ML estimates for possibly hypothetical materials (not simulated directly):

With ML-r2SCAN, we obtain for monoclinic HgZnF5 (C2/c, No. 15) a plasma frequency of 2.0 eV.
Calculations on monoclinic Au3Pd2Si4 (C2/m, No. 12) with ML-r2SCAN yield a plasma frequency of 4.8 eV.
Calculations on rhombohedral SrMg2Au2Ga2 (R-3m, No. 166) with ML-r2SCAN yield a plasma frequency of 5.4 eV.
With ML-r2SCAN, we obtain for orthorhombic Mo5Mn5Si6 (Amm2, No. 38) a plasma frequency of 1.7 eV.
Calculations on Ta2Al4C5 (R-3m) with ML-r2SCAN yield a plasma frequency of 3.1 eV.
With ML-r2SCAN, we obtain for V2W5Mo (Pbam) a plasma frequency of 6.3 eV.
With ML-r2SCAN, we obtain for FeNi2Ge3 (Pnma) a plasma frequency of 3.1 eV.
With ML-r2SCAN, we obtain for monoclinic TiRhPt3 (C2/c, No. 15) a plasma frequency of 3.4 eV.
With ML-r2SCAN, we obtain for tetragonal CaPtIn3 (I4mm, No. 107) a plasma frequency of 5.6 eV.
With ML-r2SCAN, we obtain for triclinic Tl7In14Cu7Ni7Hg5 (P1, No. 1) a plasma energy in r2SCAN of 3.7 eV.
Calculations on Hf3NbCo2 (P4/mmm) with ML-r2SCAN yield a plasma frequency of 4.0 eV.
With ML-r2SCAN, we obtain for BeTa (Amm2) a plasma frequency of 4.9 eV.
With ML-r2SCAN, we obtain for La2Be2Co (P4/mmm) a plasma frequency of 4.0 eV.
Calculations on VNiP2 (Pmc21) with ML-r2SCAN yield a plasma frequency of 2.3 eV.
Calculations on Sc2BaAu3 (P-3m1) with ML-r2SCAN yield a plasma frequency of 3.5 eV.
With ML-r2SCAN, we obtain for orthorhombic AuMgIn2 (Cmcm, No. 63) a plasma frequency of 6.0 eV.
With ML-r2SCAN, we obtain for tetragonal Ti4Pt4RhAu17 (I4/mcm, No. 140) a plasma frequency of 3.1 eV.
With ML-r2SCAN, we obtain for La2FeRu (R-3m) a plasma frequency of 2.4 eV.
Calculations on monoclinic SrGa2Bi2 (P2/m, No. 10) with ML-r2SCAN+rVV10 yield a plasma frequency of 1.8 eV.
Calculations on Zr2TiO (P63/mmc) with ML-r2SCAN, from the Fermi surface yield a mean plasma frequency of 2.9 eV.
With ML-r2SCAN+rVV10, we obtain for monoclinic PbIrSe3 (P21/m, No. 11) a plasma frequency of 1.8 eV.
Calculations on RhScCo (Fdd2) with ML-r2SCAN yield a plasma energy in r2SCAN of 2.5 eV.
With ML-r2SCAN, we obtain for monoclinic Ca4In2O (P21/m, No. 11) a plasma frequency of 2.4 eV.
Calculations on tetragonal Sr2Cu3Zn4Al (P-4m2, No. 115) with ML-r2SCAN yield a plasma frequency of 5.2 eV.
Calculations on orthorhombic ScPt2Si (Cmcm, No. 63) with ML-r2SCAN yield a plasma frequency of 3.9 eV.
With ML-r2SCAN, we obtain for monoclinic Zr3BAs (P21/m, No. 11) a plasma frequency of 2.8 eV.
Calculations on rhombohedral Sr3CaAu6Ga4 (R-3m, No. 166) with ML-r2SCAN yield a plasma frequency of 4.3 eV.
Calculations on IrMn2Ni5 (I4/mmm) with ML-r2SCAN yield a plasma frequency of 4.4 eV.
With ML-r2SCAN, we obtain for orthorhombic Y3Co4 (Immm, No. 71) a plasma frequency of 1.9 eV.
Calculations on trigonal Ti5N7 (P-3m1, No. 164) with ML-r2SCAN yield a plasma frequency of 2.8 eV.
With ML-r2SCAN, we obtain for tetragonal Ag5RhPt4 (P4/mmm, No. 123) a plasma frequency of 6.0 eV.
With ML-r2SCAN, we obtain for rhombohedral La3Cu8Bi (R3m, No. 160) a plasma frequency of 2.1 eV.